Estimates for ideal, clean interfaces

Pnma GdAlO3(100) on Fd-3m Si(110) by ML-estimated r2SCAN+rVV10 → work of separation per unit area 2.11 J/m^2
Cu(111) (Fm-3m) covered by Cu3Al(001) (Pmmn) by ML-estimated r2SCAN+rVV10 → work of separation per unit area 3.34 J/m^2
ZrRu(110) (Pm-3m) covered by ZrGe(110) (Pnma) by ML-estimated r2SCAN+rVV10 → work of separation per unit area 3.14 J/m^2
Pm-3m HfRu(110) on I-42d CuGaSe2(110) by ML-estimated r2SCAN+rVV10 (remark: this method failed a lab check: work of separation) → work of separation per unit area 2.28 J/m^2
P-421c Pd4Se(100) on I41/amd TiO2(101) by ML-estimated r2SCAN+rVV10 (remark: this method failed a lab check: work of separation) → work of separation per unit area 1.04 J/m^2
ZrO2(001) (P4_2/nmc) covered by Au(100) (Fm-3m) by ML-estimated r2SCAN+rVV10 (remark: this method failed a lab check: work of separation) → work of separation per unit area 0.65 J/m^2
TiSi2(010) (Cmcm) covered by LaNi2(110) (Fd-3m) by ML-estimated r2SCAN+rVV10 → work of separation per unit area 3.58 J/m^2
Ge(111) (Fd-3m) covered by Co2AlSi2(0001) (P-3m1) by ML-estimated r2SCAN+rVV10 (remark: this method failed a lab check: work of separation) → work of separation per unit area 2.23 J/m^2
Sc5Si3(10-10) (P6_3/mcm) covered by FePt(101) (P4/mmm) by ML-estimated r2SCAN+rVV10 → work of separation per unit area 3.92 J/m^2
MnO(100) (Fm-3m) covered by Na2PtO2(010) (Immm) by ML-estimated r2SCAN+rVV10 → work of separation per unit area 1.45 J/m^2
Fm-3m TbTe(100) on P63/mmc AuSn(10-11) by ML-estimated r2SCAN+rVV10 → work of separation per unit area 1.36 J/m^2
Fe(111) (Im-3m) covered by Ti2AlN(0001) (P6_3/mmc) by ML-estimated r2SCAN+rVV10 → work of separation per unit area 4.39 J/m^2
Pnma Ir3Si4(100) on I41/a SrWO4(001) by ML-estimated r2SCAN+rVV10 (remark: this method failed a lab check: work of separation) → work of separation per unit area 1.1 J/m^2
LaOBr(001) (P4/nmm) covered by FeSe2(101) (Pnnm) by ML-estimated r2SCAN+rVV10 → work of separation per unit area 0.58 J/m^2
RbI(110) (Fm-3m) covered by TaO2(100) (P4_2/mnm) by ML-estimated r2SCAN+rVV10 (remark: this method failed a lab check: work of separation) → work of separation per unit area 0.47 J/m^2
Fm-3m Co(100) on Ibam SiS2(010) by ML-estimated r2SCAN+rVV10 (remark: this method failed a lab check: work of separation) → work of separation per unit area 1.99 J/m^2
B6As(01-12) (R-3m) covered by PrB6(111) (Pm-3m) by ML-estimated r2SCAN+rVV10 (remark: this method failed a lab check: work of separation) → work of separation per unit area 2.31 J/m^2
BiInO3(010) (Pna2_1) covered by AlF3(11-20) (R-3c) by ML-estimated r2SCAN+rVV10 → work of separation per unit area 1.19 J/m^2
CuZn(110) on a ZrO2(001) (tetragonal zirconia structure) substrate by ML-estimated r2SCAN+rVV10 (remark: this method failed a lab check: a work of adhesion's change between two substrates) → interface separation energy 0.67 J/m^2
Cu2CdGeTe4(001) (I-42m) covered by ZrRh3(100) (Pm-3m) by ML-estimated r2SCAN+rVV10 (remark: this method failed a lab check: work of separation) → work of separation per unit area 2.64 J/m^2
P-6m2 ZrTe(11-20) on Pm-3m NbRh3(100) by ML-estimated r2SCAN+rVV10 → work of separation per unit area 3.1 J/m^2
YPtSb(100) (F-43m) covered by NiB(111) (Cmcm) by ML-estimated r2SCAN+rVV10 (remark: this method failed a lab check: work of separation) → work of separation per unit area 2 J/m^2
C2/m Nb2Se(100) on I4/mmm Ba2PbO4(110) by ML-estimated r2SCAN+rVV10 (remark: this method failed a lab check: work of separation) → work of separation per unit area 2.11 J/m^2
R-3 Mo3Te4(10-11) on Fm-3m ThN(100) by ML-estimated r2SCAN+rVV10 → work of separation per unit area 1.69 J/m^2
MgAl2Se4(0001) (R-3m) covered by Ca2SnO4(010) (Pbam) by ML-estimated r2SCAN+rVV10 → work of separation per unit area 0.34 J/m^2
SrZrO3(101) (Pnma) covered by WN(10-10) (P-6m2) by ML-estimated r2SCAN+rVV10 (remark: this method failed a lab check: work of separation) → work of separation per unit area 1.77 J/m^2
PtP2(100) (Pa-3) covered by LaS(100) (Fm-3m) by ML-estimated r2SCAN+rVV10 (remark: this method failed a lab check: work of separation) → work of separation per unit area 2.55 J/m^2
LiBr(100) (Fm-3m) covered by TmAu(110) (Pm-3m) by ML-estimated r2SCAN+rVV10 (remark: this method failed a lab check: work of separation) → work of separation per unit area 0.58 J/m^2
WTe2(001) (Pmn2_1) covered by AuZn(110) (Pm-3m) by ML-estimated r2SCAN+rVV10 → work of separation per unit area 0.57 J/m^2
CaPtF6(01-12) (R-3) covered by BiO2(100) (C2/c) by ML-estimated r2SCAN+rVV10 → work of separation per unit area 0.3 J/m^2
BaSnF6(10-10) (R-3) covered by BaTiF6(10-10) (R-3m) by ML-estimated r2SCAN+rVV10 → work of separation per unit area 0.91 J/m^2
CuInTe2(110) (I-42d) covered by W(110) (Im-3m) by ML-estimated r2SCAN+rVV10 (remark: this method failed a lab check: work of separation) → work of separation per unit area 2.07 J/m^2